ML estimates for materials that may not exist (not first-principles results)

ML-r2SCAN+rVV10 run on Mo18 S10 Se30 Ta12 Th5 in I4̄, No. 82 finished: average electron effective mass = 1.64 m_e
ML-r2SCAN with hybrid band edges run on amorphous Y0.6Ti0.4O1.7 on GaN (remark: a learned potential made the glass; this method failed a lab check) finished: conduction band offset (Y₀.₆Ti₀.₄O₁.₇ relative to GaN) = 1.19 eV
ML-r2SCAN+rVV10 run on SrF₂(111) (Fm3̄m) on top of Lu₂O₃(100) (Ia3̄) (remark: this method failed a lab check) finished: work per unit area to separate the interface into two free surfaces = 1.19 J/m²
ML-DFT (r2SCAN) run on Mo8 Zr1 in I4/mmm, No. 139, (321)-oriented surface finished: E_surf = 3.02 J/m²
ML-DFT (r2SCAN) run on Cs1 N15 Ti6 W6 in P3̄1m, No. 162, (101̄1)-oriented surface finished: E_surf = 1.44 J/m²
ML-r2SCAN+rVV10 run on Au(111) on Ta3N5(110) (pseudobrookite structure) (remark: this method failed a lab check) finished: reversible work per unit area to separate the interface into two free surfaces = 1.06 J/m²
ML-DFT (r2SCAN) run on Al3 Cu2 in P3̄m1, No. 164 finished: enthalpy of formation = -0.20 eV atom⁻¹
ML-r2SCAN with HSE06 band edges run on Ba2 O4 Ru1 in P2₁/c, No. 14, Ru self-interstitial (Ruᵢ) (remark: further charges may be stable) finished: (0/-1) thermodynamic transition level above the valence band edge = 1.71 eV
ML-r2SCAN+rVV10 with HSE06 band edges run on Fe(100)/single-layer GeS junction (remark: this method failed a lab check) finished: φ_Bn = 0.97 eV
ML-DFT (r2SCAN) run on VCr2C2 in P4/mbm finished: plasma frequency = 3.27 eV
ML-r2SCAN+rVV10 run on C₁₀H₁₆ in P4̄2₁c, No. 114 finished: enthalpy of formation = -0.09 eV atom⁻¹
ML-DFT (r2SCAN) run on Mn1 S8 Sb2 Tl2 Y2 in P1, No. 1 finished: shear modulus μ = 17.2 GPa
ML-r2SCAN+rVV10 with HSE06 band edges run on TiS₂/single-layer MoSi₂N₄ junction (remark: this method failed a lab check) finished: φ_Bn = 1.94 eV
ML-DFT (r2SCAN) run on Zr2In2Ga2SnPS8 in Cm finished: predicted energy band gap = 0.00 eV
ML-DFT (r2SCAN) run on body-centered cubic Al, (110)-oriented surface finished: E_surf = 1.00 J/m²
ML-DFT (r2SCAN) run on Mg3 Pb3 S24 Si3 Sn3 Y4 in P1̄, No. 2 finished: predicted energy band gap = 2.12 eV